Values estimated by a neural network for real and hypothetical materials (not first-principles results):

At the ML-HSE06 + SOC level, Al0.875Ga0.125As0.9375P0.0625/In0.25Al0.75As0.3125P0.6875 on GaAs(001) (remark: this method failed a lab check) shows an electron barrier from the first layer into the second of -0.13 eV.
At the ML-HSE06 + SOC level, a GaAs1−xPx (x = 0.0625)/AlxGa1−xAs (x = 0.875) heterostructure, pseudomorphic on Ge(110) (remark: this method failed a lab check) shows an electron barrier from the first layer into the second of 0.13 eV.
At the ML-HSE06 + SOC level, a ZnO/AlxGa1−xN (x = 0.5625) heterostructure, pseudomorphic on Al0.1875Ga0.8125N(0001) (remark: this method failed a lab check) shows an electron barrier from the first layer into the second of 1.06 eV.
At the ML-HSE06 + SOC level, an AlxGa1−xAs (x = 0.3125)/Al0.5Ga0.5As0.5Sb0.5 heterostructure, pseudomorphic on AlAs(001) (remark: this method failed a lab check) shows an electron barrier from the first layer into the second of 0.06 eV.
According to ML-HSE06 + SOC, a GaAs1−xPx (x = 0.125)/GaAs1−xPx (x = 0.1875) heterostructure, pseudomorphic on GaAs(001) (remark: this method failed a lab check) has an electron barrier from the first layer into the second of 0.03 eV.
At the ML-HSE06 + SOC level, a Si/Si1−xGex (x = 0.28125) heterostructure, pseudomorphic on Si0.5Ge0.5(110) (remark: this method failed a lab check) shows an electron barrier from the first layer into the second of 0.16 eV.
According to ML-HSE06 + SOC, an Al0.6875Ga0.3125As0.4375P0.5625/Hg0.1875Zn0.8125S0.5Se0.5 heterostructure, pseudomorphic on InP(001) (remark: this method failed a lab check) has an electron barrier from the first layer into the second of -0.29 eV.
At the ML-HSE06 + SOC level, In0.0625Ga0.9375N/InN on GaN(0001) (remark: this method failed a lab check) shows an electron barrier from the first layer into the second of -1.20 eV.
At the ML-HSE06 + SOC level, Al0.9375Ga0.0625Sb/In0.1875Ga0.8125Sb on InP(001) (remark: this method failed a lab check) shows an electron barrier from the first layer into the second of -0.10 eV.
At the ML-HSE06 + SOC level, AlAs0.25P0.75/In0.125Al0.5Ga0.375As on GaAs(001) (remark: this method failed a lab check) shows an electron barrier from the first layer into the second of 0.55 eV.
According to ML-HSE06 + SOC, an Al0.125Ga0.875As0.1875Sb0.8125/AlAs1−xSbx (x = 0.625) heterostructure, pseudomorphic on AlAs0.25Sb0.75(110) (remark: this method failed a lab check) has an electron barrier from the first layer into the second of 0.36 eV.
According to ML-HSE06 + SOC, a ZnxCd1−xSe (x = 0.4375)/HgSe heterostructure, pseudomorphic on Zn0.625Cd0.375Se(001) (remark: this method failed a lab check) has an electron barrier from the first layer into the second of -1.11 eV.
At the ML-HSE06 + SOC level, In0.125Ga0.875N/Al0.125Ga0.875N on ZnO(10−10) (remark: this method failed a lab check) shows an electron barrier from the first layer into the second of 0.40 eV.
According to ML-HSE06 + SOC, an InxGa1−xAs (x = 0.375)/In0.375Al0.625As0.1875P0.8125 heterostructure, pseudomorphic on InP(001) (remark: this method failed a lab check) has an electron barrier from the first layer into the second of 0.59 eV.
According to ML-HSE06 + SOC, an In0.0625Ga0.9375As0.9375P0.0625/InxAl1−xP (x = 0.25) heterostructure, pseudomorphic on GaAs(001) (remark: this method failed a lab check) has an electron barrier from the first layer into the second of -0.02 eV.
At the ML-HSE06 + SOC level, an InxAl1−xAs (x = 0.8125)/AlAs1−xPx (x = 0.5625) heterostructure, pseudomorphic on InP(001) (remark: this method failed a lab check) shows an electron barrier from the first layer into the second of 0.29 eV.
At the ML-HSE06 + SOC level, an AlxGa1−xSb (x = 0.5)/In0.3125Al0.4375Ga0.25As heterostructure, pseudomorphic on AlSb(001) (remark: this method failed a lab check) shows an electron barrier from the first layer into the second of -0.80 eV.
According to ML-HSE06 + SOC, a GaAs1−xSbx (x = 0.625)/GaAs1−xPx (x = 0.75) heterostructure, pseudomorphic on Ga0.625Al0.375As(001) (remark: this method failed a lab check) has an electron barrier from the first layer into the second of -0.03 eV.
At the ML-HSE06 + SOC level, Al0.875Ga0.125As0.625P0.375/Al0.6875Ga0.3125As0.4375P0.5625 on AlP(001) (remark: this method failed a lab check) shows an electron barrier from the first layer into the second of 0.09 eV.
At the ML-HSE06 + SOC level, a Ge/Si0.28125Ge0.59375Sn0.125 heterostructure, pseudomorphic on Si0.5Ge0.5(001) (remark: this method failed a lab check) shows an electron barrier from the first layer into the second of -0.15 eV.
At the ML-HSE06 + SOC level, a ZnSe1−xTex (x = 0.0625)/Al0.5Ga0.5As0.5625Sb0.4375 heterostructure, pseudomorphic on GaAs(001) (remark: this method failed a lab check) shows an electron barrier from the first layer into the second of 0.26 eV.
At the ML-HSE06 + SOC level, GaAs0.5625Sb0.4375/Cd0.8125Mg0.1875S on GaAs(001) (remark: this method failed a lab check) shows an electron barrier from the first layer into the second of -0.52 eV.
According to ML-HSE06 + SOC, an In0.9375Al0.0625As0.5P0.5/InP heterostructure, pseudomorphic on InP(001) (remark: this method failed a lab check) has an electron barrier from the first layer into the second of 0.15 eV.
At the ML-HSE06 + SOC level, an InxGa1−xAs (x = 0.3125)/AlAs heterostructure, pseudomorphic on InP(110) (remark: this method failed a lab check) shows an electron barrier from the first layer into the second of 0.76 eV.
According to ML-HSE06 + SOC, a ZnS1−xSex (x = 0.75)/In0.625Al0.375As0.8125Sb0.1875 heterostructure, pseudomorphic on GaSb(001) (remark: this method failed a lab check) has an electron barrier from the first layer into the second of -0.09 eV.
According to ML-HSE06 + SOC, MgSe0.5Te0.5/ZnTe on CdSe0.75Te0.25(110) (remark: this method failed a lab check) has an electron barrier from the first layer into the second of -0.02 eV.
At the ML-HSE06 + SOC level, an In0.375Ga0.625As0.4375Sb0.5625/GaAs heterostructure, pseudomorphic on InAs(001) (remark: this method failed a lab check) shows an electron barrier from the first layer into the second of -0.20 eV.
According to ML-HSE06 + SOC, a GaAs1−xSbx (x = 0.125)/GaAs1−xSbx (x = 0.8125) heterostructure, pseudomorphic on InP(001) (remark: this method failed a lab check) has an electron barrier from the first layer into the second of 0.49 eV.
At the ML-HSE06 + SOC level, an AlAs1−xPx (x = 0.3125)/GaAs1−xPx (x = 0.8125) heterostructure, pseudomorphic on In0.3125Al0.6875P(110) (remark: this method failed a lab check) shows an electron barrier from the first layer into the second of 0.33 eV.
According to ML-HSE06 + SOC, a Zn0.625Mg0.375S0.625Se0.375/Ge heterostructure, pseudomorphic on Ge(110) (remark: this method failed a lab check) has an electron barrier from the first layer into the second of -0.15 eV.
According to ML-HSE06 + SOC, a GaAs1−xPx (x = 0.75)/GaAs1−xPx (x = 0.125) heterostructure, pseudomorphic on Zn0.5625Cd0.4375Se(001) (remark: this method failed a lab check) has an electron barrier from the first layer into the second of -0.12 eV.
According to ML-HSE06 + SOC, a Si1−xSnx (x = 0.09375)/Ge1−xSnx (x = 0.03125) heterostructure, pseudomorphic on Si(001) (remark: this method failed a lab check) has an electron barrier from the first layer into the second of 0.39 eV.